# Predictions of a model fitted to DFT for possibly hypothetical materials (not simulated directly)

With ML-DFT-r2SCAN, we obtain for LiCaVO4 (#82) (at 300 K) a lattice thermal conductivity without isotope scattering of 3.5 W m⁻¹ K⁻¹.

Calculations on ZnGdAlO4 (Cmcm) with ML-DFT-r2SCAN yield an average LTC at 300 K excluding isotope scattering, from r2SCAN Boltzmann transport calculations of 8.4 W m⁻¹ K⁻¹.

With ML-r²SCAN+U, we obtain for V2Zn3CoSb3O13 (#2) (at 300 K) a lattice thermal conductivity without isotope scattering of 2.82 W m⁻¹ K⁻¹.

With ML-r²SCAN+U, we obtain for InMnSbO6 (#102) (at 300 K) a lattice thermal conductivity without isotope scattering of 20.1 W m⁻¹ K⁻¹.

With ML-DFT-r2SCAN, we obtain for langasite-type Sr3Al3NbSi2O14 (at 300 K) a lattice thermal conductivity without isotope scattering of 2.75 W m⁻¹ K⁻¹.

With ML-DFT-r2SCAN, we obtain for ordered LiAl0.5Ga0.5Se2 (#122) (temperature: 300) an average LTC at 300 K excluding isotope scattering, from r2SCAN Boltzmann transport calculations of 10.7 W m⁻¹ K⁻¹.

Calculations on In31Bi2Ru2O38 (#83) with ML-DFT-r2SCAN yield an average LTC at 300 K excluding isotope scattering, from r2SCAN Boltzmann transport calculations of 6.5 W m⁻¹ K⁻¹.

With ML-DFT-r2SCAN, we obtain for AgMgF3 (#166) (temperature: 300) an average LTC at 300 K excluding isotope scattering, from r2SCAN Boltzmann transport calculations of 2.21 W m⁻¹ K⁻¹.

Calculations on Cs4Na2Al2V2F19 (#107) (at 300 K) with ML-DFT-r2SCAN yield a lattice thermal conductivity without isotope scattering of 0.80 W m⁻¹ K⁻¹.

With ML-r²SCAN+rVV10, we obtain for CaIn2P2 (#194) an average LTC at 300 K excluding isotope scattering, from r2SCAN Boltzmann transport calculations of 6.7 W m⁻¹ K⁻¹.

Calculations on C3H11AlOSi (C2/c) (at 300 K) with ML-r²SCAN+rVV10 yield a lattice thermal conductivity without isotope scattering of 1.78 W m⁻¹ K⁻¹.

Calculations on BeY2Se4 (#62) (temperature: 300) with ML-DFT-r2SCAN yield an average LTC at 300 K excluding isotope scattering, from r2SCAN Boltzmann transport calculations of 3.3 W m⁻¹ K⁻¹.

Calculations on V2(PO4)3 (#2) (at 300 K) with ML-r²SCAN+U yield a lattice thermal conductivity without isotope scattering of 3.10 W m⁻¹ K⁻¹.

Calculations on Rb4Si3SeS14 (#26) (temperature: 300) with ML-DFT-r2SCAN yield an average LTC at 300 K excluding isotope scattering, from r2SCAN Boltzmann transport calculations of 0.37 W m⁻¹ K⁻¹.

Calculations on ordered Cs2K0.5Na0.5InBi2 (#51) (at 300 K) with ML-r²SCAN+rVV10 yield a lattice thermal conductivity without isotope scattering of 0.35 W m⁻¹ K⁻¹.

With ML-DFT-r2SCAN, we obtain for CaMgCl4 (#88) an average LTC at 300 K excluding isotope scattering, from r2SCAN Boltzmann transport calculations of 1.13 W m⁻¹ K⁻¹.